# Neural-network predictions for real and hypothetical materials

compound	space group	system	functional	remark	result
BaCaZn5In4Co4	C2/m	-	ML-DFT (r2SCAN)	-	elastic constant (C11) 112 GPa
Al1 As3 Si1	Pnma	-	ML-r²SCAN shifted to the HSE06 gap	-	refractive index at long wavelengths 3.67
Pd9 Ti2 Zr1	R-3m	-	ML-DFT (r2SCAN)	-	vibrational free energy (600 K) -164 meV/atom
Hg1 P4 Sn2 Zn1	I-4	-	ML-r²SCAN+rVV10	-	widest phonon gap 72 cm-1
F3 H9 Hf9 N2 O3 Po1	P2_1	-	ML-r²SCAN+rVV10 shifted to the HSE06 gap	-	Abbe number 8.3
Au5 Pt1 Sb2 W3	P2/m	-	ML-DFT (r2SCAN)	-	interband ε2 (1.5 eV) 29.9
H9 Re4 Tc2 Te6	P4mm	-	ML-DFT (r2SCAN)	-	Young's modulus 72 GPa
Sc4Hf2Al5	P2/m	-	ML-DFT (r2SCAN)	-	interband ε2 (0.5 eV) 66
Cr2 V1	P6_3/mmc	-	ML-DFT (r2SCAN)	-	states at Fermi level 0.70 per eV per atom
Cd1 Ni4 Y1	F-43m	-	ML-DFT (r2SCAN)	-	mean interband ε2 from 800 to 2500 nm 51.9
Ag9 Mg1 Ni5 Sb7	P-1	-	ML-r²SCAN+rVV10	-	volume 18.3 Å³/atom
Li1 Nd1 O6 Zr2	Pmc2_1	(100) facet, from the bulk band edges	ML-DFT (r2SCAN)	4f levels left out	electron affinity 1.75 eV